Formula & Space group & Case & Theory & Remark & Result \\
\hline
Al2BiP & I-42d & - & ML-r2SCAN and r2SCAN+rVV10 & - & electronic permittivity 10 \\
(001)-oriented tetragonal V$_2$PtGe surface & P4/mmm, #123 & - & ML-r²SCAN & - & work function 4.8 eV \\
Al$_{0.4375}$In$_{0.5625}$As/Ga$_{0.875}$Al$_{0.125}$Sb interface (substrate: GaSb(001)) & - & - & ML-HSE06 with spin–orbit coupling & this method failed a lab check & electron barrier from the first layer into the second 0.5 eV \\
monoclinic Cs$_5$ReO$_6$ & C2/m, #12 & V$_{\mathrm{Cs}}$, at the allowed chemical potentials that minimize its formation energy & ML-r2SCAN with HSE06 band edges & further charges may be stable & formation energy with Fermi level in mid gap 0.5 eV \\
orthorhombic LaCo$_2$GeP & Cmcm, #63 & - & ML-r²SCAN & - & bulk modulus 121 GPa \\
Hf$_2$Ga/GaN(000-1) & - & - & ML-r²SCAN & - & interface energy -1.8 J/m² \\
clinopyroxene GeMnO$_3$ & - & V$_{\mathrm{O}}^{0}$, O-rich growth conditions & ML-r²SCAN & - & formation energy 3.3 eV \\
glassy magnesium germanium aluminum lanthanum oxide (Ge/(Mg+Ge+Al+La) = 0.3, Al/(Mg+Ge+Al+La) = 0.24, La/(Mg+Ge+Al+La) = 0.1) & - & - & ML-r²SCAN & a learned potential made the glass & formation energy -2.8 eV/atom \\
rhombohedral Sn$_3$Mo(PO$_4$)$_6$ & R3, #146 & - & ML-r²SCAN & - & static dielectric constant 8 \\
Cs4RbCuO3 & C2/m & interstitial O & ML-HSE & further charges may be stable & transition level above valence band (+1/0) 0.2 eV \\
monoclinic Ce(IO$_3$)$_3$ & Cc, #9 & - & ML-r²SCAN & - & electronic permittivity 4.1 \\
glassy gallium lanthanum silicon oxide (La/(Ga+La+Si) = 0.25, Si/(Ga+La+Si) = 0.11) & - & - & ML-r2SCAN+rVV10 & a learned potential made the glass & formation energy -2.6 eV/atom \\